Calculated results with some random noise added

[approximate HSE06] polar orthorhombic HfO2 in Pca21, complex of substitutional Si on the Hf sublattice and Si at a Hf site: binding energy (positive if they attract) (between neutral defects) = 0.74 eV
[approximate HSE06] wurtzite GaN in P63mc, nearest-neighbour configuration of the Ge-on-Ga substitution and an empty Ga lattice site: E_B (neutral) = 2.4 eV